Estimates, from a fitted model

Short answer: ML-estimated elastic constant C33 of CoIF is 56 GPa.